Compound & Space group & Theory & Optical birefringence \\
\hline
NOF (nitrosyl fluoride) & Cc & ML-HSE & 0.198 \\